# Predictions of a model fitted to DFT

- glassy Hf0.51Y0.4Al0.09O1.755: ML-r2SCAN+rVV10 (remark: a learned potential made the glass) modulus of elasticity 134 GPa
- glassy As6Bi41S48Se5: ML-r2SCAN+rVV10 (remark: a learned potential made the glass) modulus of elasticity 24.2 GPa
- non-crystalline Mo0.75Pb0.25: ML-r²SCAN (remark: a learned potential made the glass; the modulus is about 15% above a fully relaxed glass's) modulus of elasticity 90 GPa
- amorphous Si4Li4Se77Te15: ML-r2SCAN+rVV10 (remark: a learned potential made the glass) modulus of elasticity 14.2 GPa
- glassy Si0.86Sr0.1Mg0.04O1.86: ML-r2SCAN+rVV10 (remark: a learned potential made the glass) modulus of elasticity 66 GPa
- glassy Ti0.63Te0.37O2: ML-r2SCAN+rVV10 (remark: a learned potential made the glass) modulus of elasticity 76 GPa
- glassy Ca0.58B0.42O1.21: ML-r2SCAN+rVV10 (remark: a learned potential made the glass) modulus of elasticity 67 GPa
- glassy Ge38S17Te45: ML-r2SCAN+rVV10 (remark: a learned potential made the glass) modulus of elasticity 23.6 GPa
- glassy Hf0.41Ti0.31Zr0.28O2: ML-r2SCAN+rVV10 (remark: a learned potential made the glass) modulus of elasticity 138 GPa
- amorphous Fe64B29Ga7: ML-r²SCAN (remark: a learned potential made the glass; the modulus is about 15% above a fully relaxed glass's) modulus of elasticity 187 GPa
- non-crystalline B12Ni36W52: ML-r²SCAN (remark: a learned potential made the glass; the modulus is about 15% above a fully relaxed glass's) modulus of elasticity 208 GPa
- glassy SiLaOxNy (Si:La = 94:6, O:N = 38:62): ML-r2SCAN+rVV10 (remark: a learned potential made the glass) modulus of elasticity 175 GPa
- non-crystalline Co4Fe82P14: ML-r²SCAN (remark: a learned potential made the glass; the modulus is about 15% above a fully relaxed glass's) modulus of elasticity 147 GPa
- glassy AlOxNy (O:N = 86:14): ML-r2SCAN+rVV10 (remark: a learned potential made the glass) modulus of elasticity 174 GPa
- glassy Hf0.47Ba0.32Al0.21O1.575: ML-r2SCAN+rVV10 (remark: a learned potential made the glass) modulus of elasticity 82 GPa
- glassy Si0.56Sc0.44O1.78: ML-r2SCAN+rVV10 (remark: a learned potential made the glass) modulus of elasticity 86 GPa